Estimated by a model fitted to DFT

4H-SiC, complex of I replacing a Si atom and Ti on the C site by surrogate HSE06 (remark: shallow levels aren't counted) => (+2/+1) level measured from the valence band maximum 1.41 eV
monoclinic HfO2, Mn_i-O_i pair by estimated HSE06 (remark: shallow levels aren't counted) => energy of the +1/0 transition above the valence band top 2.43 eV
2H-WSe2 [P63/mmc], Se on the W sublattice paired with B on the W sublattice at nearest-neighbour distance by estimated HSE06 (remark: shallow levels aren't counted) => -1/-2 level relative to the VBM 0.65 eV
indium gallium zinc oxide [P2/m, #10], complex of the vanadium interstitial and Sr replacing In, modeled as an ordered alloy by surrogate HSE06 (remark: shallow levels aren't counted) => charge-state transition level (2+/+) referenced to the VBM 2.2 eV